| Compound | Space group | Theory | Cohesive energy including spin-orbit coupling [eV atom⁻¹] |
|---|---|---|---|
| Ca2Ni6Te | C2/m | ML-r2SCAN | 3.91 |
| SrScPt2Zn | Cm | ML-r2SCAN | 4.43 |